Surrogate-model predictions

| Crystal | Functional | Ideal work of separation [J m⁻²] |
|---|---|---|
| hexagonal zirconium monotelluride (101̄0) deposited on orthorhombic SRO(010) | ML-predicted r2SCAN+rVV10 | 1.32 |
| tetragonal cobalt distannide (101) deposited on tetragonal tantalum dioxide (100) | ML-predicted r2SCAN+rVV10 | 0.87 |
| hexagonal trititanium aluminide (101̄0) deposited on rhombohedral PdCoO₂(011̄5) | ML-predicted r2SCAN+rVV10 | 5.23 |
| cubic rhodium(100) deposited on cubic thorium monophosphide (100) | ML-predicted r2SCAN+rVV10 | 3.86 |